Estimates, from a fitted model

Columns: ML-estimated enthalpy of formation from the elements [eV/atom]; ML-estimated Debye temperature [K]; ML-estimated highest phonon frequency [cm-1]
Rb3Tl4Mo2Cl15: -1.43 136 336
SrSiF6: -3.81 368 743
Tl3AsSe4: -0.26 112 267
AgNSZr: -1.16 304 569
AgO3: 0.13 249 922
Cl₅Fe₂HfN: -1.38 199 671
BiS₀.₉₄Se₀.₀₆I: -0.40 136 286
AgCO: -0.33 232 1849
Rh₂Zr: -0.68 330 272
GeNa₈Se₆: -1.12 224 275
Ge3OsS8: -0.38 216 462
Mn₀.₄₄Zn₀.₅₆S: -1.02 299 333
Co₄Ge₁₃La₅: -0.65 324 283
IN₃Rb₂: -0.58 164 1578
Dy₄Ge₂O₇S₃: -2.86 374 709
NbPbSe₂: -0.82 162 259